Surrogate-model predictions

ML-HSE06 hybrid DFT predicts that the Cd–Sc complex (Cd_Mg–Sc_Mg) in MgO (No. 225) has an E_bind for neutral pair from neutral constituents (energy released on pairing) of 0.4 eV.
ML-predicted HSE06 hybrid DFT gives the Cu–Cu complex (Cu_i–Cu_i) in baddeleyite-type HfO2 an E_bind for Fermi level at the conduction band minimum (energy released on pairing) of 0.46 eV.
surrogate HSE06 hybrid DFT predicts that the Zr–vacancy complex (Zr_Ga–Va_Ga) in InGaZnO4 (No. 10) (an ordered alloy) has an E_bind for Zr_Ga^{+} + Va_Ga^{2-} -> (Zr_Ga-Va_Ga)^{-} (energy released on pairing) of 1.35 eV.
ML-HSE06 hybrid DFT gives the Sr–Ta complex (Sr_Al–Ta_Al) in wurtzite AlN (No. 186) an E_bind for Sr_Al^{-} + Ta_Al^{2+} -> (Sr_Al-Ta_Al)^{+} (energy released on pairing) of 1.25 eV.
ML-HSE06 hybrid DFT predicts that the Se–Cu complex (Se_Si–Cu_i) in diamond cubic Si has an E_bind for Fermi level in the middle of the gap (energy released on pairing) of 0.31 eV.
ML-predicted HSE06 hybrid DFT predicts that In on Ga's site next to interstitial Mn in zinc-blende GaAs (F-43m) has an E_bind for In_Ga^{0} + Mn_i^{2+} -> (In_Ga-Mn_i)^{2+} (energy released on pairing) of 0.05 eV.
ML-estimated HSE06 hybrid DFT predicts that the C–Li complex (C_Ga–Li_i) in monoclinic Ga2O3 has an E_bind for Fermi level at the host's own trapped hole's level (energy released on pairing) of 0.19 eV.
ML-HSE06 hybrid DFT gives Ca on Zr's site next to Ga on Hf's site in HfZrO4 (Pc) (an ordered alloy) an E_bind for Ca_Zr^{0} + Ga_Hf^{+} -> (Ca_Zr-Ga_Hf)^{+} (energy released on pairing) of 1.16 eV.
ML-estimated HSE06 hybrid DFT predicts that Mg on Al's site next to interstitial Ni in α-Al2O3 (R-3c) has an E_bind for Fermi level at the valence band maximum (energy released on pairing) of 0.74 eV.
estimated HSE06 hybrid DFT gives the As–Cd complex (As_O–Cd_Zr) in baddeleyite (ZrO2) an E_bind for As_O^{7+} + Cd_Zr^{0} -> (As_O-Cd_Zr)^{7+} (energy released on pairing) of 1.64 eV.
surrogate HSE06 hybrid DFT predicts that the Al–Al complex (Al_Ge–Al_Si) in zinc-blende SiGe (an ordered alloy) has an E_bind for Al_Ge^{-} + Al_Si^{-} + h⁺ -> (Al_Ge-Al_Si)^{-} (energy released on pairing) of -0.17 eV.
ML-HSE06 hybrid DFT predicts that the S–Zr complex (S_O–Zr_Ge) in rutile GeO2 (No. 136) has an E_bind for neutral pair from neutral constituents (energy released on pairing) of -0.23 eV.
ML-predicted HSE06 hybrid DFT gives the C–vacancy complex (C_Si–Va_O) in HfSiO4 (No. 141) an E_bind for Fermi level at the valence band maximum (energy released on pairing) of 0.99 eV.
ML-predicted HSE06 hybrid DFT gives the F–Mo complex (F_N–Mo_Ga) in wurtzite GaN (No. 186) an E_bind for Fermi level at the valence band maximum (energy released on pairing) of -2.66 eV.
surrogate HSE06 hybrid DFT predicts that the Te–vacancy complex (Te_O–Va_Sr) in antiferrodistortive SrTiO3 has an E_bind for neutral pair from neutral constituents (energy released on pairing) of 3.19 eV.
estimated HSE06 hybrid DFT predicts that the C–Cu complex (C_O–Cu_Sc) in cubic Sc2O3 (No. 206) has an E_bind for C_O^{6+} + Cu_Sc^{-} -> (C_O-Cu_Sc)^{5+} (energy released on pairing) of 2.96 eV.
ML-predicted HSE06 hybrid DFT predicts that the vacancy–Zn complex (Va_O–Zn_i) in wurtzite ZnO has an E_bind for Va_O^{2+} + Zn_i^{2+} -> (Va_O-Zn_i)^{4+} (energy released on pairing) of -1.57 eV.
surrogate HSE06 hybrid DFT gives the N–Sn complex (N_S–Sn_Mo) in 2H-MoS2 (No. 194) an E_bind for neutral pair from neutral constituents (energy released on pairing) of 0.24 eV.
ML-HSE06 hybrid DFT gives the H–Pt complex (H_C–Pt_Si) in 4H-SiC an E_bind for Fermi level in the middle of the gap (energy released on pairing) of 2.23 eV.
surrogate HSE06 hybrid DFT gives the Mo–C complex (Mo_C–C_i) in C (No. 227) an E_bind for neutral pair from neutral constituents (energy released on pairing) of 5.05 eV.
surrogate HSE06 hybrid DFT gives the Mg–W complex (Mg_Cd–W_Cd) in cubic CdTe an E_bind for neutral pair from neutral constituents (energy released on pairing) of 0.07 eV.
ML-predicted HSE06 hybrid DFT gives the Fe–W complex (Fe_Zr–W_Si) in ZrSiO4 (No. 141) an E_bind for Fe_Zr^{-} + W_Si^{+} -> (Fe_Zr-W_Si)^{0} (energy released on pairing) of 0.92 eV.
ML-estimated HSE06 hybrid DFT gives a pair made of a Cu interstitial defect and a vanadium interstitial defect in 2H-WS2 an E_bind for Cu_i^{0} + vanadium_i^{0} -> (Cu_i-vanadium_i)^{0} (energy released on pairing) of 1.09 eV.
ML-predicted HSE06 hybrid DFT predicts that the Cd–Si complex (Cd_Si–Si_N) in β-Si3N4 has an E_bind for Cd_Si^{0} + Si_N^{2+} -> (Cd_Si-Si_N)^{2+} (energy released on pairing) of 6.14 eV.
estimated HSE06 hybrid DFT gives Zn on B's site next to interstitial Mn in c-BN an E_bind for neutral pair from neutral constituents (energy released on pairing) of 4.73 eV.
ML-predicted HSE06 hybrid DFT predicts that the S–Zr complex (S_O–Zr_Sn) in romarchite (SnO) has an E_bind for neutral pair from neutral constituents (energy released on pairing) of -0.04 eV.
estimated HSE06 hybrid DFT predicts that the F–S complex (F_O–S_O) in Si2N2O (No. 36) has an E_bind for F_O^{+} + S_O^{+} -> (F_O-S_O)^{2+} (energy released on pairing) of -0.31 eV.
ML-HSE06 hybrid DFT predicts that the Hf–Mn complex (Hf_In–Mn_In) in c-In2O3 has an E_bind for neutral pair from neutral constituents (energy released on pairing) of 0.12 eV.
estimated HSE06 hybrid DFT predicts that the Cl–Mg complex (Cl_O–Mg_Y) in cubic Y2O3 (No. 206) has an E_bind for Cl_O^{0} + Mg_Y^{-} -> (Cl_O-Mg_Y)^{-} (energy released on pairing) of 0.91 eV.
ML-estimated HSE06 hybrid DFT gives the vacancy–Ni complex (Va_O–Ni_i) in wurtzite BeO an E_bind for Va_O^{2-} + Ni_i^{0} -> (Va_O-Ni_i)^{2-} (energy released on pairing) of 3.47 eV.
surrogate HSE06 hybrid DFT predicts that a zinc divacancy (Va_Zn–Va_Zn) in zinc-blende ZnTe has an E_bind for Va_Zn^{2-} + Va_Zn^{-} -> (Va_Zn-Va_Zn)^{3-} (energy released on pairing) of -0.22 eV.
ML-estimated HSE06 hybrid DFT gives the Lu–H complex (Lu_Si–H_i) in low quartz (SiO2) an E_bind for Lu_Si^{+} + H_i^{+} -> (Lu_Si-H_i)^{2+} (energy released on pairing) of 0.56 eV.